Surrogate-model predictions

a VN(100)/ScSe(100) junction was studied in ML-estimated r2SCAN+rVV10, where its work of separation equals 1.18 J/m².
Within ML-estimated r2SCAN+rVV10, a RbLaSe₂(0001)/CdBr₂(0001) junction is found to have a work of separation of 0.13 J/m².
Within ML-estimated r2SCAN+rVV10, a BaSiF₆(11-20)/Na₄OI₂(001) junction is found to have a work of separation of 0.22 J/m².
a CoGe₂(110)/cubic CdS(110) junction was studied in ML-estimated r2SCAN+rVV10 (remark: this method failed a lab check: work of separation), where its work of separation equals 1.25 J/m².
Within ML-estimated r2SCAN+rVV10, an AgAlTe₂(101)/SnO₂(110) junction is found to have a work of separation of 1.32 J/m².
Within ML-estimated r2SCAN+rVV10, an Ag₂F(01-11)/FeNi(001) junction is found to have a work of separation of 2.53 J/m².
an Au(100)/Hf₂Si(001) junction was studied in ML-estimated r2SCAN+rVV10, where its work of separation equals 4.48 J/m².
Fm-3m Ca(110) on I41/amd Sn(100) was studied in ML-estimated r2SCAN+rVV10, where its work of separation equals 1.9 J/m².
an Al(111)/Mg₂Sn(111) junction was studied in ML-estimated r2SCAN+rVV10 (remark: this method failed a lab check: work of separation), where its work of separation equals 0.93 J/m².
P63/mmc Zn(0001) on P4/mbm Hf3Si2(100) was studied in ML-estimated r2SCAN+rVV10, where its work of separation equals 2.91 J/m².
Within ML-estimated r2SCAN+rVV10, a CuScS₂(11-20)/TbNiSb(110) junction is found to have a work of separation of 1.47 J/m².
Within ML-estimated r2SCAN+rVV10, an In(001)/rhombohedral Ga₂O₃(01-12) junction (remark: this method failed a lab check: work of separation) is found to have a work of separation of 0.87 J/m².
a NdCd(110)/SrMg(100) junction was studied in ML-estimated r2SCAN+rVV10, where its work of separation equals 1.39 J/m².
I-42d AgGaS2(110) on P42/mnm ZnF2(110) was studied in ML-estimated r2SCAN+rVV10, where its work of separation equals 0.64 J/m².
Within ML-estimated r2SCAN+rVV10, a CuAl₂(101)/RbF(100) junction (remark: this method failed a lab check: work of separation) is found to have a work of separation of 0.55 J/m².
an YCu₅(10-10)/NbGe₂(10-10) junction was studied in ML-estimated r2SCAN+rVV10, where its work of separation equals 2.86 J/m².
a SrBi₂O₄(100)/Cu₂ZnSiTe₄(110) junction was studied in ML-estimated r2SCAN+rVV10, where its work of separation equals 0.45 J/m².
Within ML-estimated r2SCAN+rVV10, a SiC(100) (F-43m)/Si(100) junction is found to have a work of separation of 4.2 J/m².
an YGa₂(0001)/Tb(10-11) junction was studied in ML-estimated r2SCAN+rVV10, where its work of separation equals 2.49 J/m².
Within ML-estimated r2SCAN+rVV10, a TaO₂(100)/Li(100) junction is found to have a work of separation of 1.21 J/m².
a SrS(100)/ZnIn₂Te₄(100) junction was studied in ML-estimated r2SCAN+rVV10, where its work of separation equals 0.31 J/m².
Within ML-estimated r2SCAN+rVV10, a Nb₃Sn(110)/AlGaN₂(100) [wurtzite (11-20)] junction (remark: this method failed a lab check: work of separation) is found to have a work of separation of 3.28 J/m².
Within ML-estimated r2SCAN+rVV10, a BeO(11-20)/CaF₂(110) junction is found to have a work of separation of 0.68 J/m².
Pm-3m ScAl3(100) on Pm-3m BaSnO3(110) was studied in ML-estimated r2SCAN+rVV10 (remark: this method failed a lab check: work of separation), where its work of separation equals 2.48 J/m².
a TaO₂(100)/BaAgSb(0001) junction was studied in ML-estimated r2SCAN+rVV10 (remark: this method failed a lab check: work of separation), where its work of separation equals 0.75 J/m².
an Ir₂Si(001)/AgGaS₂(101) junction was studied in ML-estimated r2SCAN+rVV10 (remark: this method failed a lab check: work of separation), where its work of separation equals 1.79 J/m².
a Pd₂Ge(10-10)/SiC₂N₄(100) junction was studied in ML-estimated r2SCAN+rVV10 (remark: this method failed a lab check: work of separation), where its work of separation equals 1.43 J/m².
Within ML-estimated r2SCAN+rVV10, a Zn(0001)/DyH₂(111) junction is found to have a work of separation of 1.5 J/m².
Within ML-estimated r2SCAN+rVV10, a cubic C(110)/CaWO₄(001) junction is found to have a work of separation of 1.44 J/m².
Within ML-estimated r2SCAN+rVV10, a MoC(10-10)/RbHoS₂(11-20) junction (remark: this method failed a lab check: work of separation) is found to have a work of separation of 0.93 J/m².
a TiSi₂(111) (Fddd)/TiTe₂(0001) junction was studied in ML-estimated r2SCAN+rVV10, where its work of separation equals 0.52 J/m².
Within ML-estimated r2SCAN+rVV10, a Cu(100)/NbSb₂(20-1) junction is found to have a work of separation of 2.15 J/m².